Machine-learning estimates, not calculations

Formula & Case & Functional & Result \\
\hline
3C-silicon carbide & Be(Si)–Ge(Si) complex & estimated HSE06 & binding energy (positive if they attract) (Be_Si(-1) + Ge_Si(0) → Be_Si–Ge_Si(-1)) -0.03 eV \\
monoclinic hafnium oxide & Li(Hf)–Li(Hf) complex & estimated HSE06 & binding energy (positive if they attract) (Li_Hf(-2) + Li_Hf(-1) → Li_Hf–Li_Hf(-3)) 1.02 eV \\